Estimated by a model fitted to DFT

* monoclinic HfO2 [P21/c], Re substituting for Hf as a nearest neighbour of Ti at a site normally held by Hf: ML-HSE06 binding energy (positive if they attract) (Fermi level at the host's own trapped hole's level) 0.03 eV